Surrogate-model predictions

formula, space group, system, theory, remark, trap level E_t − E_v (+/0) [eV]
wurtzite aluminum nitride, #186, S_N–Cd_Al complex, estimated HSE, shallow levels aren't counted, 0.4